{"formula": "SrAg2TiSe3S", "sg": "P1", "xc": "ML-r2SCAN and r2SCAN+rVV10", "ionic dielectric constant": 8}
{"formula": "InAl2Sb3", "sg": "P63mc", "xc": "ML-r2SCAN", "ionic dielectric constant": 1.5}
{"formula": "Al2AsSb", "sg": "P21/c", "xc": "ML-r2SCAN", "ionic dielectric constant": 1.8}
{"formula": "KTaI6", "sg": "C2/c, no. 15", "xc": "ML-r2SCAN and r2SCAN+rVV10", "ionic dielectric constant": 7}